Estimates, from a fitted model

Each compound, then its ML-estimated band gap [eV]
Ba$_2$Al$_{1.8}$Mn$_{0.2}$O$_5$ is 3.74
KFe$_{0.8}$Y$_{0.2}$Ge$_2$O$_6$ is 2.89
Au$_7$O$_5$F$_{11}$ is 2.09
Zn$_{0.4}$Hg$_{0.6}$Sb is 0.39
Ge$_{0.07}$Pb$_{0.93}$Se is 0.23
SrHgSe$_2$ is 1.62
Cs$_2$FeSn$_3$Se$_8$ is 1.50
Fe$_{1.74}$Cu$_{0.26}$O$_3$ is 1.82
K$_{0.26}$Cs$_{0.74}$Cl (Fm$\bar{3}$m) is 8.01
Ga$_{0.64}$In$_{0.36}$N is 2.14
Al$_{0.09}$Ga$_{0.91}$As is 1.52
Tl2Ag2MnS4 is 1.21
SnS$_{0.8}$Te$_{0.2}$ is 0.84
Pb$_{0.95}$Sn$_{0.05}$Te is 0.25
ZnIn$_2$Se$_{3.8}$Te$_{0.2}$ (I$\bar{4}$2m) is 1.75
As$_{1.59}$ClO$_4$Ta$_{0.41}$Y is 3.41